Calculated results with some random noise added

Calculations on one H atom in an interstitial position and a single O interstitial on neighbouring sites in HfO2 (Pca21) with approximate HSE06 yield an energy lowering upon pairing, H_i(+1) + O_i(0) → H_i–O_i(+1) of -0.63 eV.